Estimated by a model fitted to DFT

P63/mmc NbSe2(0001) on I4/m Ti4O5(101) was studied in estimated r²SCAN+rVV10, where its work of separation equals 2.3 J/m^2.

C2/m NbAs2(10-1) on P-1 Ca2V2O7(001) was studied in estimated r²SCAN+rVV10 (remark: this method failed a lab check: work of separation), where its work of separation equals 0.5 J/m^2.

Fm-3m Al(111) on Pm-3m LaPb3(111) was studied in estimated r²SCAN+rVV10, where its work of separation equals 1.3 J/m^2.

Within estimated r²SCAN+rVV10, hexagonal MoC(10-10) deposited on orthorhombic BiInO3(110) (remark: this method failed a lab check: work of separation) is found to have a work of separation of 1.2 J/m^2.

C2/c Ba2ZnO3(001) on Fm-3m NaCl(100) was studied in estimated r²SCAN+rVV10, where its work of separation equals 0.5 J/m^2.

TaN(10-10) (P-62m) deposited on hexagonal SrAg5(0001) was studied in estimated r²SCAN+rVV10, where its work of separation equals 3.1 J/m^2.

P6/mmm ThNi2(0001) on Cmcm TiSi2(001) was studied in estimated r²SCAN+rVV10, where its work of separation equals 4.4 J/m^2.

Ir(111) on SrMoO4(112) (scheelite structure) was studied in estimated r²SCAN+rVV10 (remark: this method failed a lab check: a work of adhesion's change between two substrates), where its work of separation equals 0.8 J/m^2.